Estimates, from a fitted model

# ML-estimated lattice thermal conductivity [W/(m K)]; ML-estimated atomic volume Ω [Å³/atom]; ML-estimated thermal expansion coefficient [ppm/K]; ML-estimated highest zone-center phonon frequency [cm⁻¹]
LaErIn6Te9S3: 0.73, 31.1, 13.1, 280
ZnInAsSe: 9.0, 25.4, 7.2, 240
SrCuH (Pnma): 4.22, 19.10, 21.3, 690
EuAl2Te4: 1.26, 32.6, 14.8, 340
NdTl0.97In0.03: 2.10, 28.7, 17.0, 110
Mg2.94Hg0.06Sb1.5Bi0.49Te0.01: 0.73, 26.5, 21.1, 250
TmMo6S8: 3.74, 17.83, 11.4, 420
Bi2TeI0.8Cl0.2: 0.54, 35.9, 19.8, 160
CeSeS: 2.60, 23.9, 14.1, 300
hexagonal MnB1.88P0.12 (P6/mmm): 39.1, 8.13, 9.0, 930
SrKSb: 1.21, 38.0, 21.6, 150
Nb0.85Co0.6Ni0.4Sb: 3.43, 17.71, 10.2, 290
SGaAl: 6.4, 20.0, 12.9, 400
Ca0.98Ru4Sb11.1136Te0.9664: 1.72, 23.6, 10.8, 240
Ge3Ru: 3.24, 16.47, 11.2, 290
LuCoSb: 3.98, 19.32, 11.9, 230
PrAsSe: 3.16, 24.2, 12.9, 220
NdBiS: 2.78, 26.7, 14.5, 240
Ti0.3Zr0.7Te2: 2.92, 28.7, 15.5, 250
Tb0.57Sc0.43RhMo5: 10.8, 16.58, 6.9, 320
CaBaN: 4.15, 29.0, 18.7, 430
Ba3YErS6: 1.34, 27.3, 12.1, 340
NbCoPb: 6.6, 18.19, 9.2, 240
YbAl0.96Si0.04Ni: 4.92, 17.93, 13.6, 330
Al3B: 8.7, 13.60, 15.7, 640
SiPdS: 16.2, 16.54, 9.0, 490
Mn0.88Ni1.7085Ru0.3015Sb: 2.32, 14.43, 13.6, 260
Cs2Te3: 0.484, 44.9, 32.0, 170
CoBiS: 3.74, 18.26, 12.2, 360
Cu0.07Au0.93InTe2: 0.88, 31.4, 6.9, 170
Mn2NiP12: 14.7, 14.78, 9.5, 510
tetragonal CePt3B0.9Si0.1 (P4mm): 4.11, 16.16, 10.0, 520